According to ML-HSE06 + SOC, the junction between In0.125Al0.125Ga0.75As and Si0.25Ge0.75 (substrate: InP(110)) (remark: this method failed a lab check) has a conduction band step from In0.125Al0.125Ga0.75As to Si0.25Ge0.75 of -0.1 eV.

According to ML-HSE06 + SOC, the junction between Mg0.3125Cd0.0625Zn0.625O and GaN (substrate: GaN(0001)) (remark: this method failed a lab check) has a conduction band step from Mg0.3125Cd0.0625Zn0.625O to GaN of 0.1 eV.

According to ML-HSE06 + SOC, the junction between Al0.6875Ga0.3125As0.375Sb0.625 and In0.625Ga0.375As (substrate: GaAs0.8125P0.1875(001)) (remark: this method failed a lab check) has a conduction band step from Al0.6875Ga0.3125As0.375Sb0.625 to In0.625Ga0.375As of -0.5 eV.

According to ML-HSE06 + SOC, the junction between In0.9375Ga0.0625As and In0.1875Ga0.8125As0.0625P0.125Sb0.8125 (substrate: AlSb(110)) (remark: this method failed a lab check) has a conduction band step from In0.9375Ga0.0625As to In0.1875Ga0.8125As0.0625P0.125Sb0.8125 of 0.6 eV.

At the ML-HSE06 + SOC level, the junction between Si0.96875Ge0.03125 and Si0.71875Ge0.28125 (substrate: Si0.5Ge0.5(001)) (remark: this method failed a lab check) shows a conduction band step from Si0.96875Ge0.03125 to Si0.71875Ge0.28125 of 0.2 eV.

At the ML-HSE06 + SOC level, the junction between In0.1875Ga0.8125As0.3125Sb0.6875 and In0.25Ga0.75P (substrate: GaAs(001)) (remark: this method failed a lab check) shows a conduction band step from In0.1875Ga0.8125As0.3125Sb0.6875 to In0.25Ga0.75P of 0.2 eV.

At the ML-HSE06 + SOC level, the junction between Al0.875Ga0.125As0.75P0.25 and In0.875Al0.125As0.5625Sb0.4375 (substrate: GaAs(110)) (remark: this method failed a lab check) shows a conduction band step from Al0.875Ga0.125As0.75P0.25 to In0.875Al0.125As0.5625Sb0.4375 of -0.6 eV.

According to ML-HSE06 + SOC, the junction between In0.5625Ga0.4375As and In0.0625Al0.1875Ga0.75As0.75Sb0.25 (substrate: InP(001)) (remark: this method failed a lab check) has a conduction band step from In0.5625Ga0.4375As to In0.0625Al0.1875Ga0.75As0.75Sb0.25 of 0.4 eV.

At the ML-HSE06 + SOC level, the junction between In0.4375Ga0.5625As and In0.1875Al0.8125As (substrate: GaSb(001)) (remark: this method failed a lab check) shows a conduction band step from In0.4375Ga0.5625As to In0.1875Al0.8125As of 0.8 eV.

At the ML-HSE06 + SOC level, Hg0.125Mg0.875S0.5625Te0.4375/InP on InAs0.125P0.875(001) (remark: this method failed a lab check) shows a conduction band step from Hg0.125Mg0.875S0.5625Te0.4375 to InP of -0.6 eV.

According to ML-HSE06 + SOC, the junction between Al0.5Ga0.5As and Hg0.25Mg0.75Se (substrate: Hg0.25Mg0.75Se(001)) (remark: this method failed a lab check) has a conduction band step from Al0.5Ga0.5As to Hg0.25Mg0.75Se of -0.4 eV.

At the ML-HSE06 + SOC level, the junction between In0.6875Ga0.3125As and In0.125Al0.875As (substrate: AlAs0.3125Sb0.6875(001)) (remark: this method failed a lab check) shows a conduction band step from In0.6875Ga0.3125As to In0.125Al0.875As of 0.9 eV.

According to ML-HSE06 + SOC, the junction between Al0.9375Ga0.0625As0.75Sb0.25 and Zn0.25Mg0.75Se (substrate: In0.0625Ga0.9375As(001)) (remark: this method failed a lab check) has a conduction band step from Al0.9375Ga0.0625As0.75Sb0.25 to Zn0.25Mg0.75Se of 0.0 eV.

According to ML-HSE06 + SOC, the junction between InAs and In0.625Al0.375As0.625P0.375 (substrate: In0.25Al0.75As(001)) (remark: this method failed a lab check) has a conduction band step from InAs to In0.625Al0.375As0.625P0.375 of 0.7 eV.

According to ML-HSE06 + SOC, the junction between Ge and Si0.9375Ge0.0625 (substrate: Si0.875Sn0.125(001)) (remark: this method failed a lab check) has a conduction band step from Ge to Si0.9375Ge0.0625 of -0.6 eV.

At the ML-HSE06 + SOC level, InP/In0.25Ga0.75As on InAs0.6875P0.3125(001) (remark: this method failed a lab check) shows a conduction band step from InP to In0.25Ga0.75As of -0.3 eV.

According to ML-HSE06 + SOC, GaAs0.375Sb0.625/In0.4375Al0.375Ga0.1875As on GaAs0.375Sb0.625(001) (remark: this method failed a lab check) has a conduction band step from GaAs0.375Sb0.625 to In0.4375Al0.375Ga0.1875As of -0.1 eV.

According to ML-HSE06 + SOC, Al0.1875Ga0.8125As/In0.75Al0.25As0.1875P0.8125 on GaAs(001) (remark: this method failed a lab check) has a conduction band step from Al0.1875Ga0.8125As to In0.75Al0.25As0.1875P0.8125 of 0.0 eV.

At the ML-HSE06 + SOC level, the junction between In0.875Ga0.125As and In0.5Al0.5P (substrate: InP(001)) (remark: this method failed a lab check) shows a conduction band step from In0.875Ga0.125As to In0.5Al0.5P of 0.8 eV.

According to ML-HSE06 + SOC, In0.4375Ga0.5625As/CdS on Hg0.25Zn0.75Se(001) (remark: this method failed a lab check) has a conduction band step from In0.4375Ga0.5625As to CdS of -0.1 eV.

According to ML-HSE06 + SOC, the junction between In0.375Ga0.625P and Si0.9375Sn0.0625 (substrate: Si(001)) (remark: this method failed a lab check) has a conduction band step from In0.375Ga0.625P to Si0.9375Sn0.0625 of -0.4 eV.

At the ML-HSE06 + SOC level, GaAs0.3125P0.6875/InP on GaP(110) (remark: this method failed a lab check) shows a conduction band step from GaAs0.3125P0.6875 to InP of -0.6 eV.

According to ML-HSE06 + SOC, GaP0.5Sb0.5/Al0.4375Ga0.5625As0.5Sb0.5 on In0.1875Al0.8125P(001) (remark: this method failed a lab check) has a conduction band step from GaP0.5Sb0.5 to Al0.4375Ga0.5625As0.5Sb0.5 of -0.1 eV.

At the ML-HSE06 + SOC level, In0.8125Ga0.1875As/Cd0.5625Mg0.4375Se on Al0.8125Ga0.1875Sb(001) (remark: this method failed a lab check) shows a conduction band step from In0.8125Ga0.1875As to Cd0.5625Mg0.4375Se of 0.8 eV.